Estimates for ideal, clean interfaces

Task: estimate the ML-estimated r2SCAN+rVV10 result for cubic Pd13Te3 (111)/antifluorite Na2Te (111) (remark: this method failed a lab check: work of separation).
Answer: work of separation 1.09 J m⁻²

Task: estimate the ML-estimated r2SCAN+rVV10 result for face-centered cubic Pd (100)/cubic ZrRh3 (110).
Answer: work of separation 4.44 J m⁻²

Task: estimate the ML-estimated r2SCAN+rVV10 result for orthorhombic Zr3AlN (001)/monoclinic MoO2 (010).
Answer: work of separation 2.89 J m⁻²

Q: What does ML-estimated r2SCAN+rVV10 give for hexagonal Ru (10-11)/cubic TiIr3 (111)?
A: The work of separation is 5.84 J m⁻².

Task: estimate the ML-estimated r2SCAN+rVV10 result for Zr (0001) on top of TiO2-terminated cubic perovskite-structured SrTiO3 (001) (remark: this method failed a lab check: a work of adhesion's change between two substrates).
Answer: work of separation 2.85 J m⁻²

Task: estimate the ML-estimated r2SCAN+rVV10 result for Pnma Sr2Sn(001) on R-3m NaInSe2(10-14).
Answer: work of separation 0.86 J m⁻²

Task: estimate the ML-estimated r2SCAN+rVV10 result for Sc (0001) on top of ZrO2 (100) (polar orthorhombic hafnia type) (remark: this method failed a lab check: a work of adhesion's change between two substrates).
Answer: work of separation 2.65 J m⁻²

Task: estimate the ML-estimated r2SCAN+rVV10 result for tetragonal Ni3P (110)/trigonal Ge2Sb2Te5 (0001) (remark: this method failed a lab check: work of separation).
Answer: work of separation 0.99 J m⁻²

Task: estimate the ML-estimated r2SCAN+rVV10 result for K (110) on top of antifluorite-structured Li2O (110) (remark: this method failed a lab check: a work of adhesion's change between two substrates).
Answer: work of separation 0.37 J m⁻²

Q: What does ML-estimated r2SCAN+rVV10 give for La (111) on top of anti-rutile-structured Ti2N (111) (remark: this method has passed no lab check, and failed one on pairs that react)?
A: The work of separation is 2.24 J m⁻².

Task: estimate the ML-estimated r2SCAN+rVV10 result for orthorhombic Pt3Ge2 (101)/cubic Nb3Ge (100).
Answer: work of separation 4.02 J m⁻²

Q: What does ML-estimated r2SCAN+rVV10 give for rhombohedral LiPb (10-11)/tetragonal Ni2B (211)?
A: The work of separation is 2.21 J m⁻².

Task: estimate the ML-estimated r2SCAN+rVV10 result for cubic ScPt3 (110)/rhombohedral KHoS2 (0001) (remark: this method failed a lab check: work of separation).
Answer: work of separation 0.5 J m⁻²

Q: What does ML-estimated r2SCAN+rVV10 give for orthorhombic In4Se3 (010)/3R-CuCrO2 (1-102)?
A: The work of separation is 0.5 J m⁻².

Q: What does ML-estimated r2SCAN+rVV10 give for P63/mmc BaNiO3(11-20) on R-3m BaTiF6(11-20)?
A: The work of separation is 0.7 J m⁻².

Task: estimate the ML-estimated r2SCAN+rVV10 result for tetragonal TaO2 (100)/orthorhombic Li2PdO2 (011) (remark: this method failed a lab check: work of separation).
Answer: work of separation 2.49 J m⁻²

Q: What does ML-estimated r2SCAN+rVV10 give for hexagonal Ru2B3 (10-12)/B2 LiTl (110)?
A: The work of separation is 2.48 J m⁻².

Task: estimate the ML-estimated r2SCAN+rVV10 result for Cu (001) on top of rock salt-structured LiF (110) (remark: this method failed a lab check: a work of adhesion's change between two substrates).
Answer: work of separation 0.56 J m⁻²

Task: estimate the ML-estimated r2SCAN+rVV10 result for C2/m Pt3Si(11-1) on Fm-3m LiF(100) (remark: this method failed a lab check: work of separation).
Answer: work of separation 0.39 J m⁻²

Q: What does ML-estimated r2SCAN+rVV10 give for I4/m Nb4N5(100) on Immm Nb3B4(001)?
A: The work of separation is 3.12 J m⁻².

Q: What does ML-estimated r2SCAN+rVV10 give for tetragonal Ta5Si3 (110)/monoclinic TaTe2 (20-1)?
A: The work of separation is 1.85 J m⁻².

Q: What does ML-estimated r2SCAN+rVV10 give for hexagonal SrPd5 (10-10)/hexagonal Cd (10-10)?
A: The work of separation is 3.08 J m⁻².

Q: What does ML-estimated r2SCAN+rVV10 give for cubic TaIr3 (110)/cubic KMgF3 (100) (remark: this method failed a lab check: work of separation)?
A: The work of separation is 1.03 J m⁻².

Task: estimate the ML-estimated r2SCAN+rVV10 result for orthorhombic K2PtS2 (011)/ilmenite-type CaSnO3 (01-12).
Answer: work of separation 0.59 J m⁻²